Estimates, from a fitted model

Columns: ML-estimated dielectric constant; ML-estimated volume per atom [Å³]
KHfAsO4 is 11.8 15.94
As0.49P0.51 is 15.7 20.8
Sr0.02Ba1.98HoNbCe0.018O6.04 is 39.8 15.02
Tl3SbSe3 is 34.2 29.5
Cs2Ba2ZrV2O10 is 14.4 18.18
SrZrNb2O8 is 32.1 12.79
Hf0.9Pr0.1O1.943 is 22.6 11.95
EuAl6Se10 is 9.7 25.3
Ho2BaSe4 [Pnma] is 13.7 28.4
Cu2TeMo3Se12 is 13.0 24.1
Ba4NdO(BO3)3 is 12.3 15.49
Ti0.25Zr0.2475Nb0.0025Hf0.25Sn0.25O2 is 27.2 11.46
NaH6ClO7 is 5.5 9.88
Ba2HoNbTb0.0173Er0.0007O6.036 [Fm-3m] is 40.1 15.00
SmOSe is 18.2 19.41
TbCuO3 is 18.4 11.55
Sr4CaRe2O12 [R-3m] is 17.9 13.51
Sr0.98Ca0.02Ru2O6 is 16.8 13.49
Li3VBr8 [I4/mmm] is 8.6 26.8
Ba2PrLi4VO8 is 15.6 13.17
Li2I4Pd is 7.0 32.7
Ba2Ge3O15TiV2 is 13.0 14.24
CdPb2O2I2 [C2/m] is 21.9 25.7
Ba2HoNbTb0.0027Ce0.0153O6.04 is 39.7 15.02
LuBiO3 is 34.0 14.73
Zn2MoSe0.92S0.08O7 is 8.5 13.93
Sr3NiO4 is 13.6 15.08
BaTiGe3O9 is 12.3 14.12
Ba0.22Sr0.78TiO3 is 529 12.12
Li0.98Ag0.02GeBO4 is 6.2 10.01
ZnSr3Sb2O9 is 17.1 12.94
Cs2TaMn4IrO14 is 14.6 14.70